Estimates, from a fitted model

# ML-estimated cell parameter a [ångströms]; ML-estimated formation enthalpy [eV atom⁻¹]
Sr2Er3Sb3S14 (R-3m): 7.47 -1.3
MgZnSi (P6₃/mmc): 5.359 -0.17
RbKZn₂O₃ (P4₂/mnm): 8.96 -1.7
Ho₄RuCd (F4̄3m): 13.38 -0.36
Ag₀.₉₆Si₀.₀₄ (Fm3̄m): 6.98 0.02
CaHF (P4/nmm): 4.013 -2.4
SrBi0.8Sb1.2Te4 (R-3m): 4.568 -0.60
Nb₂SnGa (P6₃/mmc): 4.789 -0.25